Estimates, from a fitted model

Columns: ML-estimated band gap [eV]; ML-estimated rigidity modulus [gigapascals]; ML-estimated bulk modulus B [GPa]
RbGeF$_3$ (space group R3m), 5.21, 8, 14.7
AlH$_6$C$_2$SeBr$_3$, 3.60, 4.6, 8.8
DySSe, 1.38, 38, 75
SrHf$_{0.91}$Ti$_{0.09}$O$_3$ (space group Pm$\bar{3}$m), 4.87, 100, 161
tribarium dinitride (Ba$_3$N$_2$) (space group Ia$\bar{3}$), 0.84, 14, 38.6
Ruddlesden–Popper Ti$_2$Nd$_2$S$_2$O$_5$, 1.93, 62, 121
Ir$_2$NbCsS$_7$, 1.37, 19, 31.6
BaEu$_{0.1}$Gd$_{0.9}$O$_2$Br, 4.45, 32, 66